Surrogate-model predictions

wurtzite AlN (P63mc), La on Al's site next to Li on Al's site; ML-HSE06 hybrid DFT (remark: shallow levels aren't counted); (+1/+2) defect level above the top of the valence band 0.07 eV
InGaZnO4 (P2/m), defect pair of a Zn-on-Ga antisite defect and P incorporated on the In sublattice, ordered alloy structure; ML-predicted HSE06 hybrid DFT (remark: shallow levels aren't counted); (+1/+2) defect level above the top of the valence band 0.17 eV